Approximate values: calculated results with some random noise added.

According to approximate HSE06, the binding energy (positive if they attract) (Fermi level at the conduction band's bottom) for a pair made of phosphorus-site sulfur and a phosphorus vacancy defect (S_P–Vac_P) in zinc-blende indium(III) phosphide (F4̄3m, No. 216) (remark: the host may rearrange around S_P–v_P(0)) equals 0.59 eV.
The approximate r2SCAN (VASP, unrelaxed, k points: 4) segregation energy from the bulk for P for Si in plane 1 (site 1, with 1 Ti, 1 Ge and 2 Si as neighbours) at a contact of amorphous Ti0.50(Si,Ge)0.50 on Si0.5Ge0.5, sample 3 is about -1.0 eV.
The approximate r2SCAN+rVV10 with HSE06 band edges number for the electron barrier from the lower sheet into the upper of the 2D heterostructure WTeSe/HfS₂ is 1.00 eV.
The approximate PBE0 result for the transition level above valence band (+4/+2) of a pair made of lanthanum-site aluminum and oxygen-site nitrogen (Al_La–N_O) in hexagonal lanthanum(III) oxide is about 2.4 eV.
With approximate r2SCAN, the transition level above valence band (0/-2) for a pair made of oxygen-site fluorine and zirconium-site yttrium (F_O–Y_Zr) in monoclinic HZO (Pc, No. 7, modeled as an ordered alloy) is 4.33 eV.
